Formula  Theory  Remark  Estimated Tauc gap [eV]
amorphous germanium-antimony-selenium-sulfur (13 at.% Ge, 24 at.% Sb, 15 at.% Se and 48 at.% S)  ML-r2SCAN with HSE06's shift  a learned potential made the glass; this method failed a lab check  2.0
amorphous In-Ge-W-Si-O (cation ratio In:Ge:W:Si = 73:12:9:6)  ML-r2SCAN with HSE06's shift  a learned potential made the glass; this method failed a lab check  3.0
amorphous Al16Ge22Se62  ML-r2SCAN with HSE06's shift  a learned potential made the glass; this method failed a lab check  1.7
amorphous Sb16Se43S41  ML-r2SCAN with HSE06's shift  a learned potential made the glass; this method failed a lab check  1.5
amorphous Si-W-Nb-O (cation ratio Si:W:Nb = 75:17:8)  ML-r2SCAN with HSE06's shift  a learned potential made the glass; this method failed a lab check  4.6
amorphous Al16.3La10.1Si9.7Ba7.9O34.2N21.8  ML-r2SCAN with HSE06's shift  a learned potential made the glass; this method failed a lab check  3.8
amorphous Sn-Ga-Si-O (cation ratio Sn:Ga:Si = 72:18:10)  ML-r2SCAN with HSE06's shift  a learned potential made the glass; this method failed a lab check  2.5
amorphous Sr-Hf-Si-O (cation ratio Sr:Hf:Si = 44:38:18)  ML-r2SCAN with HSE06's shift  a learned potential made the glass; this method failed a lab check  5.6
amorphous Si39.9B2.5O5.8N51.8  ML-r2SCAN with HSE06's shift  a learned potential made the glass; this method failed a lab check  4.5
amorphous Ca55As27Zn18 oxynitride with 13% N  ML-r2SCAN with HSE06's shift  a learned potential made the glass; this method failed a lab check  3.8
amorphous Ta-Nb-Si-O (cation ratio Ta:Nb:Si = 67:16:17)  ML-r2SCAN with HSE06's shift  a learned potential made the glass; this method failed a lab check  4.6
amorphous Si-W-O (cation ratio Si:W = 58:42)  ML-r2SCAN with HSE06's shift  a learned potential made the glass; this method failed a lab check  4.4
amorphous P76Hf24 oxynitride with 64% N  ML-r2SCAN with HSE06's shift  a learned potential made the glass; this method failed a lab check  4.0
amorphous gallium-germanium-tellurium (17 at.% Ga, 28 at.% Ge and 55 at.% Te)  ML-r2SCAN with HSE06's shift  a learned potential made the glass; this method failed a lab check  0.6
amorphous germanium-silicon-antimony-tellurium (10 at.% Ge, 27 at.% Si, 11 at.% Sb and 52 at.% Te)  ML-r2SCAN with HSE06's shift  a learned potential made the glass; this method failed a lab check  0.9
amorphous (Si0.98Zr0.02)O2  ML-r2SCAN with HSE06's shift  a learned potential made the glass; this method failed a lab check  6.9
amorphous germanium-arsenic-selenium (10 at.% Ge, 14 at.% As and 76 at.% Se)  ML-r2SCAN with HSE06's shift  a learned potential made the glass; this method failed a lab check  1.6
amorphous Co54La32B10Al4 oxynitride with 49% N  ML-r2SCAN with HSE06's shift  a learned potential made the glass; this method failed a lab check  3.0
amorphous (Sn0.67Si0.33)O2  ML-r2SCAN with HSE06's shift  a learned potential made the glass; this method failed a lab check  3.0
amorphous Sr-Hf-Ti-O (cation ratio Sr:Hf:Ti = 52:39:9)  ML-r2SCAN with HSE06's shift  a learned potential made the glass; this method failed a lab check  4.8
amorphous In-La-Sr-O (cation ratio In:La:Sr = 71:15:14)  ML-r2SCAN with HSE06's shift  a learned potential made the glass; this method failed a lab check  2.6
amorphous Cr59P41 oxide  ML-r2SCAN with HSE06's shift  a learned potential made the glass; this method failed a lab check  3.8
amorphous (Hf0.89Si0.11)O2  ML-r2SCAN with HSE06's shift  a learned potential made the glass; this method failed a lab check  5.6
amorphous Si66B23La11 oxynitride with 38% N  ML-r2SCAN with HSE06's shift  a learned potential made the glass; this method failed a lab check  5.1
amorphous indium-germanium-tellurium (3 at.% In, 67 at.% Ge and 30 at.% Te)  ML-r2SCAN with HSE06's shift  a learned potential made the glass; this method failed a lab check  0.3
amorphous Si53Zn18Fe17Al12 oxide  ML-r2SCAN with HSE06's shift  a learned potential made the glass; this method failed a lab check  4.6
amorphous Si56Al23B21 oxynitride with 82% N  ML-r2SCAN with HSE06's shift  a learned potential made the glass; this method failed a lab check  4.6
amorphous Ge51Si49 oxynitride with 48% N  ML-r2SCAN with HSE06's shift  a learned potential made the glass; this method failed a lab check  3.9
amorphous Hf-La-Al-O (cation ratio Hf:La:Al = 51:35:14)  ML-r2SCAN with HSE06's shift  a learned potential made the glass; this method failed a lab check  5.5
amorphous Si43Ca33Al24 oxide  ML-r2SCAN with HSE06's shift  a learned potential made the glass; this method failed a lab check  6.3
amorphous Na-Al-Sr-O (cation ratio Na:Al:Sr = 71:15:14)  ML-r2SCAN with HSE06's shift  a learned potential made the glass; this method failed a lab check  3.4
amorphous Si-In-Ca-O (cation ratio Si:In:Ca = 54:31:15)  ML-r2SCAN with HSE06's shift  a learned potential made the glass; this method failed a lab check  4.3